Estimated by a model fitted to DFT

| Crystal | Space group | Case | Functional | Remark | (0/1+) donor level above the valence band [eV] |
|---|---|---|---|---|---|
| h-BN | P63/mmc | Al on B's site next to O on N's site | estimated DFT-HSE06 | shallow levels aren't counted | 3.58 |